Estimates for ideal, clean interfaces

crystal	theory	remark	ideal work of separation (W_sep) [J/m²]
cubic calcium(111)/cubic potassium oxide (111) interface	surrogate r2SCAN+rVV10	this method failed a lab check: work of separation	0.3
monoclinic AlGa3N4(010) [wurtzite (11-20)]/hexagonal silver cobalt oxide (0001) interface	surrogate r2SCAN+rVV10	-	2
trigonal Ti6O(0001)/cubic TiRu(110) interface	surrogate r2SCAN+rVV10	-	4.8
cubic lithium antimonide (111)/cubic potassium sulfide (111) interface	surrogate r2SCAN+rVV10	-	0.5
monoclinic Pt3Si(110)/cubic lanthanum antimonide (100) interface	surrogate r2SCAN+rVV10	-	2.2
tetragonal CuAu(001)/orthorhombic PbBi2S4(001) interface	surrogate r2SCAN+rVV10	this method failed a lab check: work of separation	1.8
R-3m Ba3P2O8(0001) on R-3m MgB9N(0001)	surrogate r2SCAN+rVV10	-	0.8
I4/mcm Nb5Ge3(110) on Pm-3m RbAu(110)	surrogate r2SCAN+rVV10	this method failed a lab check: work of separation	1.4